- melt-quenched amorphous Zr₀.₄Ti₀.₂₉Si₀.₁₆Ta₀.₁₅: ML-r2SCAN (remark: a learned potential made the glass) ΔE_form -0.15 eV/atom
- glassy Se₀.₉₄P₀.₀₆: ML-r2SCAN+rVV10 (remark: a learned potential made the glass) ΔE_form 0.09 eV/atom